# Output of a DFT surrogate for real and hypothetical materials (not first-principles results)

According to ML-r²SCAN and r²SCAN+rVV10, Y4OsBr4 [#15] has an electronic part of the polarisability (α_el) of 39.2 Å³ per formula unit.

According to ML-r²SCANh, HLa2AgO4 [#123] has a mean atomic volume of 14.4 Å^3/atom.

At the ML-r²SCAN+rVV10 level, Mn2Zn3Ge4 [#160] shows a mean atomic volume of 16.6 Å^3/atom.

At the ML-r2SCAN level, Sc2Ca [#139] shows an rms electron group velocity at E_F of 2.82 ×10⁵ m/s.

According to ML-r2SCAN, RbPd2O3 [#166] (at 300 K) has a c-axis lattice thermal conductivity of 1.83 W/m-K.

At the ML-r²SCAN + spin-orbit coupling level, Tl2PbZrO4 [#15] shows a coefficient α of the linear-in-k spin splitting in the conduction band of 0.0000 eV Å.

According to ML-r2SCAN, Rb2Sn2Ge2O7 [#164] has a hole effective mass along c of 1.33 mₑ.

According to ML-r²SCANh, Sc4NbAs5O16 [#55] has a predicted E_g^dir of 3.65 eV.

At the ML-r²SCAN + spin-orbit coupling level, SnTiO4 [#109] shows a valence-band spin splitting of 0.00 meV.

According to ML-r²SCAN+rVV10, CuSi2IrH2Br [P21/c] has a vibrational free energy at 50 K of 93.4 meV/atom.

At the ML-r2SCAN level, Ni4Al2O7 [#194] shows a bulk/shear modulus ratio of 2.16.

According to ML-r2SCAN, Ca2Y2Zn2Si5Mo11Au2 [#63] has a smallest eigenvalue of the unscreened plasma frequency tensor of 1.23 eV.

At the ML-r2SCAN level, Ca2TiBi9 [R-3m] shows an imaginary part of the dielectric constant at a wavelength of 633 nm of 26.2.

At the ML-r2SCAN level, NaF3 [#62] shows a mean vibrational frequency of 234 cm^-1.

According to ML-r2SCAN, Cr3SnN [#221] has a reflectance at a wavelength of 633 nm of 51.6 %.

According to ML-r²SCAN+U and HSE06, Tb3YNb4O12 [#2] has an electronic part of the polarisability (α_el) of 38.3 Å³ per formula unit.